We used a machine-learned model to estimate what the named method would give for every value below; these are not calculations or measurements. Some random noise has been added.

Note on the lithium(110)/Nb-terminated niobium diboride (0001) (aluminium diboride structure) junction incorporating 3.6e14 atoms/cm² of H (remark: not checked against measurements): work of separation with surrogate DFT (r2SCAN) is about 2.0 J m⁻².
With exchange and correlation described by surrogate hybrid DFT (HSE06), the binding energy E_b (energy cost of separating the pair) for neutral defects for the complex formed by a Bi substitutional on Ga and a Fe interstitial in zinc-blende gallium(III) antimonide (F4̄3m) is about 0.9 eV.
The surrogate hybrid DFT (HSE06) data give the binding energy Eb (neutral defects, isolated defects minus complex) for the Cl-Cl pair (Cl_P–Cl_P) in zinc blende indium phosphide (F-43m) as about 0.49 eV.
If you need the E_bind (neutral pair from neutral constituents, positive means attraction) for Bi on Ce's site next to Mo on Ce's site in ceria (CeO2), surrogate hybrid DFT (HSE06) gives 1.0 eV.
Surrogate DFT (r2SCAN) | the niobium(110)-on-Si-terminated lanthanum oxyorthosilicate (010) (X1 oxyorthosilicate structure) interface carrying 7.3e14 Cl atoms per square centimetre (remark: not checked against measurements) | work of separation after relaxation | 0.0 J m⁻²
Based on surrogate hybrid DFT (HSE06), the vacancy-dopant cluster binding energy (amount by which the neutral cluster lies below all its isolated neutral parts) for the vacancy-dopant cluster NAl2V in diamond cubic Si (No. 227) is estimated at 4.8 eV.
Question: For the chlorine-bromine pair (Cl_i–Br_O) in zinc monoxide, what is the E_bind (neutral defects, positive means attraction) in surrogate hybrid DFT (HSE06)? Answer: 1.36 eV.
